Surrogate-model predictions

When Be on Si's site next to vanadium (V, which isn't a vacancy) on Si's site in 4H-SiC (P63mc) is calculated with ML-predicted HSE, the binding energy (positive if they attract) (Be_Si(-2) + vanadium_Si(-1) → Be_Si–vanadium_Si(-3)) is -0.84 eV.